Machine-learning estimates, not calculations

At the ML-estimated HSE06 level, Ga on Ge's site next to Li on Ge's site in tetragonal GeO2 shows a binding energy associated with Ga_Ge(-1) + Li_Ge(-3) → Ga_Ge–Li_Ge(-4) of -1.2 eV.